Values estimated by a neural network:

With ML-r2SCAN, of the electrons alone, at long wavelengths, we obtain for Rb2MgSe2 (Cmc21, orthorhombic) an index of refraction of 1.93.
Calculations on Zn2Si2O7 (C2/m, monoclinic) with ML-HSE06, of the electrons alone, at long wavelengths yield an index of refraction of 1.68.
With ML-HSEsol, of the electrons alone, at long wavelengths, we obtain for Mg4Ge9Pb3Se16 (Cc) an index of refraction of 3.34.
With ML-HSE, we obtain for MgFe2F8 (I422) an index of refraction of 1.527.
Calculations on LuLaO3 (P63cm, hexagonal) with ML-HSE yield an index of refraction of 1.94.
Calculations on HfMn2Ni2As4O13 (C2/c, monoclinic) with ML-HSE yield an index of refraction of 1.94.
Calculations on Cs2V5O13 (I4mm) with ML-HSE06, on the structure from r2SCAN+U, of the electrons alone, at long wavelengths yield an index of refraction of 1.80.
With ML-r2SCAN0, of the electrons alone, at long wavelengths, we obtain for Cu2MgF6 (P-3m1) an index of refraction of 1.484.
Calculations on BaSrMgAs2 (Cmc21, orthorhombic) with ML-r2SCAN and r2SCAN+rVV10 yield an index of refraction of 2.78.
Calculations on Mn3SnSe4 (P-43m, cubic) with ML-r2SCAN+U+rVV10 and HSE06 yield an index of refraction of 2.66.
Calculations on NdSc(AlO3)2 (R-3, rhombohedral) with ML-r2SCAN, of the electrons alone, at long wavelengths yield an index of refraction of 1.97.
With ML-HSE, we obtain for Al5Sb3Mo2Se7 (Pmm2, orthorhombic) an index of refraction of 2.94.
With ML-HSE, we obtain for Sr4As2O (I4/mmm) an index of refraction of 2.55.
Calculations on Rb2SnO3 (rubidium stannate) (Cmce, orthorhombic) with ML-HSE06, of the electrons alone, at long wavelengths yield an index of refraction of 1.68.
With ML-r2SCAN and r2SCAN+rVV10, we obtain for RaSn3Te4 (Pm, monoclinic) an index of refraction of 3.89.
Calculations on AgBiGeTe4 (I-4) with ML-HSE yield an index of refraction of 3.74.
Calculations on BS3O9 (P21) with ML-r²SCAN yield an index of refraction of 1.587.
Calculations on ZnTiNb2O8 (C2/c, monoclinic) with ML-HSE yield an index of refraction of 2.26.
With ML-HSE, we obtain for Be6SiCl4F12 (P1, triclinic) an index of refraction of 1.405.
Calculations on CrUO4 (chromium monouranate) (Cmmm, orthorhombic) with ML-HSE yield an index of refraction of 2.26.
With ML-HSE, we obtain for TlAg2AsS4 (I222, orthorhombic) an index of refraction of 2.53.
Calculations on Al2TeO6 (P321, trigonal) with ML-r²SCAN yield an index of refraction of 1.88.
Calculations on CaMn2N2 (I4/mmm) with ML-r2SCAN and HSE06 yield an index of refraction of 3.08.